Predictions of a model fitted to DFT for real and hypothetical materials:

Calculations on the NbS<sub>2</sub>/single-layer Bi<sub>2</sub>Se<sub>3</sub> contact with ML-r2SCAN+rVV10 with HSE06 band edges (remark: this method failed a lab check) yield an electron barrier of 0.52 eV. With ML-r2SCAN+rVV10 with HSE06 band edges, we obtain for the Tl(10-10)/single-layer MoSe<sub>2</sub> contact (remark: this method failed a lab check) an electron barrier of 0.39 eV. With ML-r2SCAN+rVV10 with HSE06 band edges, we obtain for the Au(100)/single-layer GeS contact (remark: this method failed a lab check) an electron barrier of 1.09 eV. Calculations on the ZrC(100)/single-layer MoS<sub>2</sub> contact with ML-r2SCAN+rVV10 with HSE06 band edges (remark: this method failed a lab check) yield an electron barrier of 0.17 eV. With ML-r2SCAN+rVV10 with HSE06 band edges, we obtain for the TiSe<sub>2</sub>/single-layer ZrS<sub>2</sub> contact (remark: this method failed a lab check) an electron barrier of 0.48 eV. Calculations on the PtTe/single-layer HfSe<sub>2</sub> contact with ML-r2SCAN+rVV10 with HSE06 band edges (remark: this method failed a lab check) yield an electron barrier of 0.26 eV. With ML-r2SCAN+rVV10 with HSE06 band edges, we obtain for monolayer Sb2Te3 on HfTe2 (remark: this method failed a lab check) an electron barrier of 0.36 eV. With ML-r2SCAN+rVV10 with HSE06 band edges, we obtain for the Pd(110)/single-layer ZrS<sub>3</sub> contact (remark: this method failed a lab check) an electron barrier of 0.47 eV. With ML-r2SCAN+rVV10 with HSE06 band edges, we obtain for monolayer SnSe2 on TaSe2 (remark: this method failed a lab check) an electron barrier of 0.52 eV. Calculations on the Ta(111)/single-layer MoTe<sub>2</sub> contact with ML-r2SCAN+rVV10 with HSE06 band edges (remark: this method failed a lab check) yield an electron barrier of 0.63 eV. Calculations on the NiTe<sub>2</sub>/single-layer PtTe<sub>2</sub> contact with ML-r2SCAN+rVV10 with HSE06 band edges (remark: this method failed a lab check) yield an electron barrier of 0.63 eV. With ML-r2SCAN+rVV10 with HSE06 band edges, we obtain for the ZrN(100)/single-layer arsenene contact (remark: this method failed a lab check) an electron barrier of 0.31 eV. Calculations on the PtTe/single-layer ZrSe<sub>2</sub> contact with ML-r2SCAN+rVV10 with HSE06 band edges (remark: this method failed a lab check) yield an electron barrier of 0.24 eV. With ML-r2SCAN+rVV10 with HSE06 band edges, we obtain for monolayer PbI2 on Bi(01-12) (remark: this method failed a lab check) an electron barrier of -0.09 eV. Calculations on the NbN(100)/single-layer PbI<sub>2</sub> contact with ML-r2SCAN+rVV10 with HSE06 band edges (remark: this method failed a lab check) yield an electron barrier of 0.09 eV. Calculations on the Hf(0001)/single-layer PtSe<sub>2</sub> contact with ML-r2SCAN+rVV10 with HSE06 band edges (remark: this method failed a lab check) yield an electron barrier of 1.34 eV. Calculations on the AuAl<sub>2</sub>(111)/single-layer antimonene contact with ML-r2SCAN+rVV10 with HSE06 band edges (remark: this method failed a lab check) yield an electron barrier of 0.73 eV. With ML-r2SCAN+rVV10 with HSE06 band edges, we obtain for the NiTe<sub>2</sub>/single-layer WS<sub>2</sub> contact (remark: this method failed a lab check) an electron barrier of 0.84 eV. Calculations on the Y(10-10)/single-layer MoSSe (S side down) contact with ML-r2SCAN+rVV10 with HSE06 band edges (remark: this method failed a lab check) yield an electron barrier of 0.73 eV. With ML-r2SCAN+rVV10 with HSE06 band edges, we obtain for the AuAl<sub>2</sub>(111)/single-layer SnSe contact (remark: this method failed a lab check) an electron barrier of 0.67 eV. With ML-r2SCAN+rVV10 with HSE06 band edges, we obtain for the Fe(110)/single-layer BiOBr contact (remark: this method failed a lab check) an electron barrier of -0.56 eV. With ML-r2SCAN+rVV10 with HSE06 band edges, we obtain for the AuAl<sub>2</sub>(111)/single-layer Bi<sub>2</sub>Te<sub>3</sub> contact (remark: this method failed a lab check) an electron barrier of -0.87 eV. With ML-r2SCAN+rVV10 with HSE06 band edges, we obtain for the 1T-TaSe<sub>2</sub>/single-layer PbI<sub>2</sub> contact (remark: this method failed a lab check) an electron barrier of 0.73 eV. With ML-r2SCAN+rVV10 with HSE06 band edges, we obtain for monolayer α-In2Se3 (octahedral In down) on TaN(110) (remark: this method failed a lab check) an electron barrier of 0.06 eV. With ML-r2SCAN+rVV10 with HSE06 band edges, we obtain for the Ta(111)/single-layer SnSe<sub>2</sub> contact (remark: this method failed a lab check) an electron barrier of 0.37 eV. With ML-r2SCAN+rVV10 with HSE06 band edges, we obtain for the Pd(111)/single-layer PbI<sub>2</sub> contact (remark: this method failed a lab check) an electron barrier of 0.66 eV. With ML-r2SCAN+rVV10 with HSE06 band edges, we obtain for monolayer h-BN on ZrSiTe (remark: this method failed a lab check) an electron barrier of 3.74 eV. With ML-r2SCAN+rVV10 with HSE06 band edges, we obtain for the Ca<sub>2</sub>N/single-layer Bi<sub>2</sub>Te<sub>3</sub> contact (remark: this method failed a lab check) an electron barrier of -0.77 eV. Calculations on the ZrC(100)/single-layer ZrSe<sub>2</sub> contact with ML-r2SCAN+rVV10 with HSE06 band edges (remark: this method failed a lab check) yield an electron barrier of 0.20 eV. Calculations on the IrTe<sub>2</sub>/single-layer GaTe contact with ML-r2SCAN+rVV10 with HSE06 band edges (remark: this method failed a lab check) yield an electron barrier of 1.06 eV. With ML-r2SCAN+rVV10 with HSE06 band edges, we obtain for monolayer BiOI on Cd(10-10) (remark: this method failed a lab check) an electron barrier of -0.42 eV. Calculations on the ZrC(100)/single-layer SnSe<sub>2</sub> contact with ML-r2SCAN+rVV10 with HSE06 band edges (remark: this method failed a lab check) yield an electron barrier of 0.02 eV.